Estimates, from a fitted model

For each compound: ML-estimated energy gap [electron volts]; ML-estimated energy of formation [eV per atom]
HgSn0.96Cr0.04I is 1.38 -0.30
Mg1.41Ni0.59PbO4 is 2.02 -1.87
Cs2RhSb2 is 0.71 -0.52
Tb0.008Eu0.01Gd0.98Dy0.002AlO3 is 7.10 -3.72
Y3MgGaS7 is 2.91 -1.95
Ge2Sb1.95Sn0.05Te5 is 0.50 -0.18
BaSe0.95S0.05 is 3.41 -2.33
La2CoTi0.1Ir0.9O6 is 0.32 -2.54
Si0.15P0.85 is 0.98 -0.11
LiYbSiSe4 is 1.87 -1.30
CuGe0.7Ga0.3S2 is 1.85 -0.49
Mn8.27Fe0.73S8 (Fm-3m, no. 225) is 2.37 -0.97
EuAsO3.2S0.8 is 2.45 -2.20
Pm2S3 is 2.75 -2.36
Ba0.22Sr1.78ZnWO6 is 3.65 -2.72
Ga4FeTe7 is 1.09 -0.41